Neural-network predictions for known or invented materials

ML-r²SCAN run on Au4Pd5Si4 in I4/m finished: heat of formation = -0.3 eV atom⁻¹
ML-r2SCAN+D3 run on a-S51Ge35Ga14 (remark: a learned potential made the glass) finished: ΔE_f = -0.3 eV atom⁻¹
ML-HSE run on amorphous Sc2O3-doped Al2O3 (19 mol% Sc2O3) (remark: a learned potential made the glass) finished: predicted E_g including tail states = 5.3 eV
ML-r2SCAN, over all directions run on LuHSe in P-6m2 finished: electron effective mass = 0.3 m0
ML-HSE run on Lu(OH)3 (11-20) in P6_3/m, from the bulk band edges finished: E_vac − E_VBM = 6.5 eV
ML-r²SCAN run on Sc3Nb12InO36 in Cm finished: heat of formation = -3.0 eV atom⁻¹
ML-r2SCAN with HSE06 band edges run on AlAs(001)/Ni4B3 interface (remark: this method failed a lab check) finished: Schottky barrier Φ_n = 0.9 eV
ML-HSE run on MgAs4 in P41212, O on As's site (remark: further charges may be stable) finished: (+/0) CTL above the VBM = 0.3 eV
ML-r²SCAN run on Sr2Ag(BO3)2 in C2/m, at 300 K finished: κ_lat without phonon-isotope scattering = 2.7 W/(m·K)
ML-r2SCAN+U run on Ca2NiO3Br in P4/nmm finished: heat of formation = -2.3 eV atom⁻¹
ML-r2SCAN+rVV10 with HSE06 band edges run on Fm-3m NaF(100) on I-42d AgInSe2(103) finished: valence band offset (NaF relative to AgInSe2) = -3.6 eV
ML-r²SCAN run on BaScO3 in Pm-3m finished: ρ(300 K) = 54 μΩ-cm
ML-r²SCAN run on TaPt2 in Immm finished: ρ(300 K) = 14 μΩ-cm
ML-r2SCAN+U run on Ga3CrO6 in I-4m2, at 300 K finished: κ_lat without phonon-isotope scattering = 20 W/(m·K)
ML-r2SCAN+rVV10 run on C13H28N2O13 in P1 finished: predicted energy gap = 5.1 eV
ML-r²SCAN run on BeSnAsN (20-1) in Cc finished: surface energy per unit area = 1.1 J m⁻²
ML-r²SCAN run on AgInCr4S8 in F-43m finished: r2SCAN high-frequency relative permittivity = 9
ML-r2SCAN+rVV10 run on a-Si0.66Al0.14Ca0.12B0.08O1.12N0.43 (remark: a learned potential made the glass) finished: energy of formation = -2.4 eV atom⁻¹
ML-r²SCAN run on Sr3PtAg3 in C2/m (remark: without LO-TO splitting) finished: highest optical phonon frequency at Γ = 153 cm-1
ML-r²SCAN run on KBe12Si3IO22 in Imma finished: hole eff. mass = 4 m0
an ML model of a learned potential run on amorphous Cu78Al22 oxide finished: ρ_mass = 3.8 g/cm3
ML-r2SCAN+rVV10 run on interface between Sb(0001) and NiGe(210) (MnP type) (remark: this method failed a lab check) finished: ideal work of separation (W_sep) = 0.9 J m⁻²
ML-r²SCAN run on CaNb2N4 in Ama2 finished: average LTC at room temperature excluding isotope scattering, from r2SCAN Boltzmann transport calculations = 8 W/(m·K)
ML-r2SCAN+rVV10 run on a-Te42S42Ge16 (remark: a learned potential made the glass) finished: energy of formation = -0.1 eV atom⁻¹